Approximate values from a learned model for real and hypothetical materials:

ML-r²SCAN+U run on AuPO4 (C2/c) finished: bulk modulus B = 34.2 GPa
ML-r2SCAN meta-GGA run on CoAs (Pnma), cobalt–arsenic anti-site defect pair, charge: 0 finished: site-exchange energy for two neighboring atoms = 4.10 eV
ML-r2SCAN meta-GGA run on CaRh2B2 (Fddd), B and Rh on each other's sites, charge: 0 finished: site-exchange energy for two neighboring atoms = 2.93 eV
ML-r2SCAN meta-GGA run on Sr3(CO3)Cl4 (Pnma), (011) surface finished: surface energy σ = 0.37 J/m²
ML-r2SCAN meta-GGA run on LiPrTe2 (R-3m) finished: electronic contribution to the dielectric constant from r2SCAN = 7.74
ML-r2SCAN meta-GGA run on Ga2CoCu (11-20) surface (P-3m1) finished: sulfur adsorption energy calculated with the r²SCAN functional = -1.39 eV
ML-r²SCAN+rVV10 run on Sn4BiSb3 (111) surface (Pm-3m) finished: work function φ = 4.35 eV
ML-r²SCAN+U run on olivine-type MgMnGeO4, neutral vacancy on the oxygen sublattice, O-rich finished: formation energy = 4.01 eV